Machine-learning estimates, not calculations

{"formula": "P63/mmc Ti(0001) on R-3m Pt3Te4(0001)", "xc": "ML-estimated r2SCAN+rVV10", "W_sep [J/m^2]": 2.43}
{"formula": "Au(001) on WSi2(001) (molybdenum disilicide structure)", "xc": "ML-estimated r2SCAN+rVV10", "remark": "this method has passed no lab check, and failed one on pairs that react", "W_sep [J/m^2]": 2.88}
{"formula": "CsCl-type TbZn(100)/tetragonal Ta2B(001) interface", "xc": "ML-estimated r2SCAN+rVV10", "W_sep [J/m^2]": 3.71}
{"formula": "Pm-3m FeNi3(110) on P42/mnm MoO2(101)", "xc": "ML-estimated r2SCAN+rVV10", "W_sep [J/m^2]": 2.62}
{"formula": "P63/mmc Pt2B(0001) on Pnma CaH2(001)", "xc": "ML-estimated r2SCAN+rVV10", "remark": "this method failed a lab check: work of separation", "W_sep [J/m^2]": 1.88}
{"formula": "trigonal IrGe4(10-11)/fcc Au(110) interface", "xc": "ML-estimated r2SCAN+rVV10", "W_sep [J/m^2]": 1.98}
{"formula": "L12 ScRh3(110)/tetragonal BaTiO3(110) interface", "xc": "ML-estimated r2SCAN+rVV10", "remark": "this method failed a lab check: work of separation", "W_sep [J/m^2]": 1.87}
{"formula": "tetragonal AlGaAs2(100) [zincblende (110)]/monoclinic Gd3BiO3(100) interface", "xc": "ML-estimated r2SCAN+rVV10", "W_sep [J/m^2]": 1.44}
{"formula": "cubic GaSb(110)/orthorhombic Rh2S3(010) interface", "xc": "ML-estimated r2SCAN+rVV10", "W_sep [J/m^2]": 1.38}
{"formula": "B2 VTc(111)/cubic VN(100) interface", "xc": "ML-estimated r2SCAN+rVV10", "W_sep [J/m^2]": 3.13}
{"formula": "cubic SnTe(100)/cubic BP(110) interface", "xc": "ML-estimated r2SCAN+rVV10", "W_sep [J/m^2]": 0.79}
{"formula": "WC-type MoP(10-10)/orthorhombic Co2Si(001) interface", "xc": "ML-estimated r2SCAN+rVV10", "W_sep [J/m^2]": 3.11}
{"formula": "rock-salt ThP(100)/cubic NaF(100) interface", "xc": "ML-estimated r2SCAN+rVV10", "remark": "this method failed a lab check: work of separation", "W_sep [J/m^2]": 0.44}
{"formula": "Fm-3m PrH2(110) on Fdd2 Sr3As4(110)", "xc": "ML-estimated r2SCAN+rVV10", "remark": "this method failed a lab check: work of separation", "W_sep [J/m^2]": 1.09}
{"formula": "Pm-3m TiTc(100) on Fm-3m TaC(100)", "xc": "ML-estimated r2SCAN+rVV10", "W_sep [J/m^2]": 5.84}
{"formula": "hexagonal Mo2GaC(10-10)/rutile IrO2(100) interface", "xc": "ML-estimated r2SCAN+rVV10", "W_sep [J/m^2]": 2.91}